HfO2 with an In3W metal gate by ML-r2SCAN meta-GGA (remark: a learned potential made the glass) -> unrelaxed work of separation 0.54 J/m²
Al2O3 with a Mn3Co metal gate by ML-r2SCAN meta-GGA (remark: a learned potential made the glass) -> unrelaxed work of separation 2.07 J/m²
ZrO2 with an OsTi metal gate by ML-r2SCAN meta-GGA (remark: a learned potential made the glass) -> unrelaxed work of separation 3.77 J/m²
Al2O3 with a Nb3Pb metal gate, with 7 interfacial O atoms per nm² by ML-r2SCAN meta-GGA (remark: a learned potential made the glass) -> unrelaxed work of separation 1.91 J/m²
Ag on amorphous SiO2 by ML-r2SCAN meta-GGA (remark: a learned potential made the glass) -> unrelaxed work of separation 0.19 J/m²
Al2O3 with a crystalline Ti3NbN4 metal gate, with 7 interfacial O atoms per nm² by ML-r2SCAN meta-GGA (remark: a learned potential made the glass) -> unrelaxed work of separation 4.00 J/m²
HfSiO4 with a Mo3Lu metal gate by ML-r2SCAN meta-GGA (remark: a learned potential made the glass) -> unrelaxed work of separation 2.29 J/m²
ZrO2 with a crystalline AgHf metal gate by ML-r2SCAN meta-GGA (remark: a learned potential made the glass) -> unrelaxed work of separation 3.42 J/m²
Al2O3 with a crystalline Ti3TaC4 metal gate by ML-r2SCAN meta-GGA (remark: a learned potential made the glass) -> unrelaxed work of separation 1.11 J/m²
HfSiO4 with a Hf3Sn metal gate by ML-r2SCAN meta-GGA (remark: a learned potential made the glass) -> unrelaxed work of separation 1.67 J/m²
Al2O3 with a V3Ir metal gate by ML-r2SCAN meta-GGA (remark: a learned potential made the glass) -> unrelaxed work of separation 2.72 J/m²
HfO2 with a crystalline Mo3Ir metal gate, with 4.5 interfacial O atoms per nm² by ML-r2SCAN meta-GGA (remark: a learned potential made the glass) -> unrelaxed work of separation 3.05 J/m²
crystalline OsHfN2 on amorphous Al2O3 with 4.5 O/nm² between them by ML-r2SCAN meta-GGA (remark: a learned potential made the glass) -> unrelaxed work of separation 3.95 J/m²
HfO2 with a crystalline Ir3Ta metal gate by ML-r2SCAN meta-GGA (remark: a learned potential made the glass) -> unrelaxed work of separation 3.21 J/m²
crystalline Ta on amorphous HfSiO4 with 4.5 O/nm² between them by ML-r2SCAN meta-GGA (remark: a learned potential made the glass) -> unrelaxed work of separation 1.71 J/m²
ZrO2 with a CdTc metal gate, with 7 interfacial O atoms per nm² by ML-r2SCAN meta-GGA (remark: a learned potential made the glass) -> unrelaxed work of separation 2.53 J/m²